Approximate values from a learned model (not calculations).

amorphous 64.5HfO$_{2}$-24.7ZrO$_{2}$-7.5Ta$_{2}$O$_{5}$-3.2SiO$_{2}$ (mol%) | ML-r²SCAN+rVV10 (remark: a learned potential made the glass) | density 8.19 g/cm^3